Values estimated by a neural network for possibly hypothetical materials:

formula & symmetry & system & theory & remark & result \\
\hline
two-layer Cr$_{3}$S$_{4}$ slab & - & - & ML-r2SCAN+rVV10 & this method failed a lab check & ideal work of separation 0.37 J m-2 \\
In0.0625Ga0.9375As/AlP on GaAs(110) & - & - & ML-HSE06 with spin–orbit coupling & this method failed a lab check & ΔE$_{c}$ (AlP relative to In$_{0.0625}$Ga$_{0.9375}$As) -0.1 eV \\
β-Al0.5Ga1.5O3/β-Al0.25In0.25Ga1.5O3 on β-In0.25Ga1.75O3(010) & - & - & an ML model of a dielectric-dependent hybrid with spin–orbit coupling & this method failed a lab check & ΔE$_{c}$ (β-Al$_{0.25}$In$_{0.25}$Ga$_{1.5}$O$_{3}$ relative to β-Al$_{0.5}$Ga$_{1.5}$O$_{3}$) -0.4 eV \\
a-Zn$_{0.45}$In$_{0.31}$Ga$_{0.24}$O$_{1.27}$ & - & - & ML-r2SCAN+rVV10 & a learned potential made the glass & Young modulus 100 GPa \\
junction between Ge and AlGaAs (93.75% Al) on Al$_{0.9375}$Ga$_{0.0625}$As(001) & - & - & ML-HSE06 with spin–orbit coupling & this method failed a lab check & ΔE$_{c}$ (Al$_{0.9375}$Ga$_{0.0625}$As relative to Ge) 0.1 eV \\
Rb$_{3}$Ag(BCl$_{4}$)$_{4}$ & No. 115 & (210) surface plane & ML-r2SCAN & - & γ$_{surf}$ 0.1 J m-2 \\
junction between ZnTe and Hg$_{0.6875}$Zn$_{0.25}$Cd$_{0.0625}$Se on ZnTe(001) & - & - & ML-HSE06 with spin–orbit coupling & this method failed a lab check & ΔE$_{v}$ (ZnTe relative to Hg$_{0.6875}$Zn$_{0.25}$Cd$_{0.0625}$Se) 0.3 eV \\
Cr$_{3}$RhN & No. 221 & (110) surface plane & ML-r2SCAN & - & γ$_{surf}$ 2.3 J m-2 \\
Pt(001)/Zr-terminated ZrB$_{2}$(0001) & - & - & ML-r2SCAN+rVV10 & this method failed a lab check & work of separation W$_{sep}$ 6.2 J m-2 \\
crystalline Tc$_{3}$Si/amorphous Al$_{2}$O$_{3}$ stack, with 7 O/nm² at the interface & - & - & ML-r2SCAN & a learned potential made the glass; this method failed a lab check & effective gate work function φ$_{m}$,eff 5.4 eV \\
a-Sb$_{0.12}$Se$_{0.88}$ & - & - & an ML model of a learned potential & - & mass per unit volume 4.5 g/cm³ \\
TiNiPb & F-43m & - & ML-r2SCAN & - & electron band mass 0.9 m_0 \\